compound & space group & theory & c-axis refractive index at 589 nm \\
\hline
rhombohedral Na2CeCl6 & R-3 & ML-r²SCAN+rVV10 shifted to the HSE06 gap & 1.83 \\
rhombohedral RbNa3(NO3)4 & R32 & ML-r²SCAN shifted to the HSE06 gap & 1.45 \\